Machine-learning estimates, not calculations

| formula | symmetry | case | functional | remark | result |
|---|---|---|---|---|---|
| polar orthorhombic HfO2 | - | complex of an Y atom occupying a Hf site and a Cr interstitial | ML-HSE06 | shallow levels aren't counted | transition level above valence band (-2/-3) 5.5 eV |
| monoclinic ZrO2 | - | nearest-neighbour pair of Y substituting for Zr and an interstitial C atom | ML-estimated HSE06 | shallow levels aren't counted | transition level for +3/0 relative to the VBM 3 eV |
| 4H-SiC | - | C at an interstitial site and F on the C sublattice on neighbouring sites | ML-HSE06 | shallow levels aren't counted | thermodynamic charge transition level (0/-1) from the valence band 2.63 eV |
| rutile SnO2 | - | La atom occupying a Sn site paired with N in place of one O atom | surrogate HSE06 | shallow levels aren't counted | E(+4/+3) − E_VBM 1.03 eV |
| HfZrO4 | Pc | nearest-neighbor pair of interstitial O and La on the Hf site, an ordered alloy | ML-estimated HSE06 | shallow levels aren't counted | location of ε(+1/-1) above the valence band edge 1.19 eV |
| α-Al2O3 | R-3c | nearest-neighbour configuration of the Sn_Al substitutional defect and the Sn-on-Al substitution | ML-estimated HSE06 | shallow levels aren't counted | (+2/0) level measured from the valence band maximum 5.11 eV |
| InGaZnO4 | P2/m | Na_In-Te_O pair, an ordered alloy | ML-predicted HSE06 | shallow levels aren't counted | ε(-1/-2) referenced to the valence band edge 2.13 eV |
| zinc-blende CdTe | F-43m | nearest-neighbour configuration of Be occupying one Cd site and an interstitial Ni atom | estimated HSE06 | shallow levels aren't counted | thermodynamic +2/+1 level above the valence band 0.35 eV |
| wurtzite ZnO | P63mc | nearest-neighbor pair of Zr on the Zn site and P replacing a Zn atom | ML-estimated HSE06 | shallow levels aren't counted | transition level above valence band (+5/+3) 1.02 eV |
| beta-Si3N4 | P63/m | La_Si-Re_Si pair | ML-HSE06 | shallow levels aren't counted | ε(+2/+1) − E_V 0.43 eV |
| zinc-blende AlAs | - | Fe on Al's site next to La on Al's site | ML-HSE06 | shallow levels aren't counted | transition level above valence band (+1/0) 0.11 eV |
| zinc-blende GaAs | - | tungsten replacing a gallium atom beside nitrogen replacing an arsenic atom | ML-HSE06 | shallow levels aren't counted | transition level for +2/+1 relative to the VBM 0.09 eV |
| cubic Sc2O3 | Ia-3 | N_O-S_O complex | ML-HSE06 | shallow levels aren't counted | +5/+3 ionization level above the VBM 1.08 eV |
| 2H-AlN | - | Ni on Al's site next to O on N's site | surrogate HSE06 | shallow levels aren't counted | transition level above valence band (+1/0) 0.55 eV |
| A-La2O3 | - | complex of Be on the La site and a Be atom occupying a La site | ML-HSE06 | shallow levels aren't counted | thermodynamic +2/0 level above the valence band 1.11 eV |
| ceria (CeO2) | - | Na interstitial directly beside Sr occupying one Ce site | ML-estimated HSE06 | shallow levels aren't counted | transition level for +1/-1 relative to the VBM 0.77 eV |